Estimates, from a fitted model

ML-estimated fundamental gap [eV]:
Ga₀.₈₉Sb₁.₁₁Te₀.₃, 0.46
Zr0.1Ti0.9S3, 1.07
Gd4 Hg1 S16 Ta2 Tl8, 1.91
Sr0.88Ca0.12CO3, 6.60
NbAgN2, 1.52
Si0.29TePb0.71, 0.64
Ga1 K1 Mo2 O8, 4.03
Sr6Ho2Ti4O17 (P63/mmc), 3.68
orthorhombic Cd1 S3 Zn2 (Pnma), 3.06
Zn₀.₈₁Cd₀.₁₉Se, 2.38
Ag1 Co5 Mo6 S14, 0.38
Ca₀.₀₃Ba₀.₉₇Br₂, 6.51
I6 Pb1 Rb4, 3.24
H2 O3 Pt1, 2.43
Eu1 K1 O2, 3.50
K₀.₄Sr₀.₉₉₈Ce₀.₀₀₁PO₄.₆₀₁, 5.94
O3 V1 Zn1, 2.22
Al0.06B5.94P, 3.29
RbTb2AgSe4, 1.75
Li1 Nb1 O7 Se2, 3.80
Co₀.₈Ni₀.₂Re₂O₈, 2.72
Ba3Al2HgSe7, 2.42
Mg₀.₉Zn₀.₁F₂, 11.07
Fe1.9Ga0.1O3 (C2/m), 2.22